Estimates for ideal, clean interfaces

ML-r2SCAN+rVV10 predicts that LuIr2 (100) covered by TaRu (111) has a work of separation W_sep of 5.2 J m-2.

ML-r2SCAN+rVV10 predicts that bcc W (100) covered by Al (110) has a work of separation W_sep of 4.97 J m-2.

ML-r2SCAN+rVV10 predicts that PbTe (100) covered by V5Si3 (110) (remark: this method failed a lab check: work of separation) has a work of separation W_sep of 1.99 J m-2.

ML-r2SCAN+rVV10 gives BaWO4 (001) covered by ScPt3 (100) (remark: this method failed a lab check: work of separation) a work of separation W_sep of 1.36 J m-2.

ML-r2SCAN+rVV10 gives CaI2 (0001) covered by TaS2 (0001) (remark: this method failed a lab check: work of separation) a work of separation W_sep of 0.21 J m-2.

ML-r2SCAN+rVV10 gives Pd (001) on a Pb-terminated PbTiO3 (100) (tetragonal perovskite structure) substrate (remark: this method failed a lab check: a work of adhesion's change between two substrates) a work of separation W_sep of 1.18 J m-2.

ML-r2SCAN+rVV10 gives Na2Se (111) covered by rhombohedral InSe (0001) a work of separation W_sep of 0.2 J m-2.

ML-r2SCAN+rVV10 predicts that P63/mmc Hf(10-10) on Pbca ZnSb(001) (remark: this method failed a lab check: work of separation) has a work of separation W_sep of 2.36 J m-2.

ML-r2SCAN+rVV10 predicts that Mo5Si3 (110) covered by Pt (100) has a work of separation W_sep of 5.19 J m-2.

ML-r2SCAN+rVV10 gives Fd-3m YIr2(111) on Pm-3m HoHg(111) a work of separation W_sep of 3.95 J m-2.

ML-r2SCAN+rVV10 gives Si (111) covered by VB2 (10-11) (remark: this method failed a lab check: work of separation) a work of separation W_sep of 2.36 J m-2.

ML-r2SCAN+rVV10 predicts that KAuO2 (001) covered by CaCrO4 (100) has a work of separation W_sep of 0.44 J m-2.

ML-r2SCAN+rVV10 predicts that CuTe (001) covered by FeB (210) has a work of separation W_sep of 0.62 J m-2.

ML-r2SCAN+rVV10 gives LaTaO4 (001) covered by MgF2 (100) a work of separation W_sep of 1.04 J m-2.

ML-r2SCAN+rVV10 predicts that cubic GaN (100) covered by Ta2N (0001) (remark: this method failed a lab check: work of separation) has a work of separation W_sep of 5.79 J m-2.

ML-r2SCAN+rVV10 predicts that LaMg (110) covered by Pt (100) has a work of separation W_sep of 4.76 J m-2.

ML-r2SCAN+rVV10 gives SrS (100) covered by FeRh (110) (remark: this method failed a lab check: work of separation) a work of separation W_sep of 1.4 J m-2.

ML-r2SCAN+rVV10 predicts that Co(0001) on BaO-ended BaTiO3(001) (cubic perovskite structure) (remark: this method failed a lab check: a work of adhesion's change between two substrates) has a work of separation W_sep of 0.84 J m-2.

ML-r2SCAN+rVV10 gives R-3c Ti2O3(0001) on Fm-3m Mg2Ge(111) (remark: this method failed a lab check: work of separation) a work of separation W_sep of 1.46 J m-2.

ML-r2SCAN+rVV10 predicts that Pbcn W2C(101) on P63/mmc Nb2AlC(10-10) has a work of separation W_sep of 4.29 J m-2.

ML-r2SCAN+rVV10 predicts that c-BN (110) covered by Ru2Si (100) (remark: this method failed a lab check: work of separation) has a work of separation W_sep of 2.78 J m-2.

ML-r2SCAN+rVV10 gives P63/mmc NiAs(10-10) on Fm-3m ThN(100) a work of separation W_sep of 2.29 J m-2.

ML-r2SCAN+rVV10 gives In2Si2O7 (110) covered by ScPt (110) (remark: this method failed a lab check: work of separation) a work of separation W_sep of 2.43 J m-2.

ML-r2SCAN+rVV10 predicts that ZrGe2 (010) covered by YGe3 (010) has a work of separation W_sep of 3.68 J m-2.